Estimated by a model fitted to DFT

compound & method & work of separation [J/m^2] \\
\hline
tetragonal CoPt(001) on cubic ScB₁₂(111) & ML-predicted r²SCAN+rVV10 & 5.91 \\
tetragonal ZnGa₂Te₄(100) on cubic NaCl(100) & ML-predicted r²SCAN+rVV10 & 0.13 \\